# Output of a DFT surrogate for known or invented materials (not calculations)

When Ga3Ir3Bi (R-3m) is calculated with ML-DFT (r2SCAN), the predicted E$_{gap}$ is 0.00 eV.